Properties predicted by machine learning (not calculations):

* film of NbCr2 on 6H-SiC(0001): ML-r2SCAN with HSE06 band edges (remark: this method failed a lab check) n-type Schottky barrier 1.0 eV
* HfIr3 on Si(110): ML-r2SCAN with HSE06 band edges (remark: this method failed a lab check) n-type Schottky barrier 0.6 eV
* NiSb2 on Si(111), with segregated Pt: ML-r2SCAN with HSE06 band edges (remark: this method failed a lab check) n-type Schottky barrier 0.7 eV
* film of Zr5Ge3 on InAs(001): ML-r2SCAN with HSE06 band edges (remark: this method failed a lab check) n-type Schottky barrier -0.4 eV
* film of HfSi2 on β-Ga2O3(010): ML-r2SCAN with HSE06 band edges (remark: this method failed a lab check) n-type Schottky barrier 0.1 eV
* ScNi on O-terminated diamond(111): ML-r2SCAN with HSE06 band edges (remark: this method failed a lab check) n-type Schottky barrier 4.0 eV
* film of HfB2 on AlGaN2(0001): ML-r2SCAN with HSE06 band edges (remark: this method failed a lab check) n-type Schottky barrier 2.4 eV
* film of NbPt2 on β-Ga2O3(010): ML-r2SCAN with HSE06 band edges (remark: this method failed a lab check) n-type Schottky barrier 0.5 eV
* film of RuGa on α-Ga2O3(0001): ML-r2SCAN with HSE06 band edges (remark: this method failed a lab check) n-type Schottky barrier 1.1 eV
* film of Li on 3C-SiC(001): ML-r2SCAN with HSE06 band edges (remark: this method failed a lab check) n-type Schottky barrier 0.4 eV
* film of CoSn2 on O-terminated diamond(001): ML-r2SCAN with HSE06 band edges (remark: this method failed a lab check) n-type Schottky barrier 3.2 eV
* film of ScAs on H-terminated diamond(001): ML-r2SCAN with HSE06 band edges (remark: this method failed a lab check) n-type Schottky barrier 4.4 eV
* film of ZrPt3 on diamond(001): ML-r2SCAN with HSE06 band edges (remark: this method failed a lab check) n-type Schottky barrier 4.4 eV
* YPb3 on CdS(000-1): ML-r2SCAN with HSE06 band edges (remark: this method failed a lab check) n-type Schottky barrier 0.1 eV
* film of Pd2Ge on diamond(111): ML-r2SCAN with HSE06 band edges (remark: this method failed a lab check) n-type Schottky barrier 4.2 eV
* film of HfH2 on Si(001), with segregated Au: ML-r2SCAN with HSE06 band edges (remark: this method failed a lab check) n-type Schottky barrier 0.3 eV
* film of LaNi3 on SiGe(110): ML-r2SCAN with HSE06 band edges (remark: this method failed a lab check) n-type Schottky barrier 0.7 eV
* film of MgPd on Si(001), with segregated P: ML-r2SCAN with HSE06 band edges (remark: this method failed a lab check) n-type Schottky barrier 0.4 eV
* film of Ti2N on SiGe(110): ML-r2SCAN with HSE06 band edges (remark: this method failed a lab check) n-type Schottky barrier 0.6 eV
* film of PtGa2 on 4H-SiC(0001): ML-r2SCAN with HSE06 band edges (remark: this method failed a lab check) n-type Schottky barrier 1.6 eV
* film of ZrPt3 on β-Ga2O3(010): ML-r2SCAN with HSE06 band edges (remark: this method failed a lab check) n-type Schottky barrier 0.5 eV
* film of HfC on GaN(000-1): ML-r2SCAN with HSE06 band edges (remark: this method failed a lab check) n-type Schottky barrier 0.6 eV
* film of AuSn on AlGaN2(10-10): ML-r2SCAN with HSE06 band edges (remark: this method failed a lab check) n-type Schottky barrier 1.9 eV
* film of ZrAl3 on GaSb(110): ML-r2SCAN with HSE06 band edges (remark: this method failed a lab check) n-type Schottky barrier 0.3 eV
* film of Nb3Ga on Ga2AsP(001): ML-r2SCAN with HSE06 band edges (remark: this method failed a lab check) n-type Schottky barrier 1.0 eV
* TiZn2 on c-BN(001): ML-r2SCAN with HSE06 band edges (remark: this method failed a lab check) n-type Schottky barrier 3.1 eV
* film of CaSi on diamond(110): ML-r2SCAN with HSE06 band edges (remark: this method failed a lab check) n-type Schottky barrier 4.0 eV
* film of TiRe on AlGaN2(10-10): ML-r2SCAN with HSE06 band edges (remark: this method failed a lab check) n-type Schottky barrier 1.5 eV
* PtSn2 on AlGaSb2(001): ML-r2SCAN with HSE06 band edges (remark: this method failed a lab check) n-type Schottky barrier 0.5 eV
* YIr on Si(001), with segregated Ti: ML-r2SCAN with HSE06 band edges (remark: this method failed a lab check) n-type Schottky barrier 0.2 eV
* film of Zr2Ga on AlGaSb2(110): ML-r2SCAN with HSE06 band edges (remark: this method failed a lab check) n-type Schottky barrier 0.4 eV
* film of Er3Si5 on ZnO(10-10): ML-r2SCAN with HSE06 band edges (remark: this method failed a lab check; 4f levels left out) n-type Schottky barrier -0.4 eV